According to ML-r2SCAN, Be2Gd (space group Cmmm, orthorhombic) has an estimated band gap of 0.00 eV.